Estimated by a model fitted to DFT

## boron subphosphide (01-12) (R-3m)/Ba3Nb2O8 (0001) (R-3m) junction
estimated r2SCAN+rVV10 results
separation work: 0.5 J m⁻²

## scandium chloride (0001) (R-3)/indium nitride (11-20) (P6_3mc) junction
estimated r2SCAN+rVV10 results
separation work: 0.3 J m⁻²

## Im-3m W(110) on P-3m1 Sc2C(10-10)
estimated r2SCAN+rVV10 results
separation work: 3 J m⁻²

## germanium (100) (Fd-3m)/strontium hydride chloride (001) (P4/nmm) junction
estimated r2SCAN+rVV10 results
separation work: 0.4 J m⁻²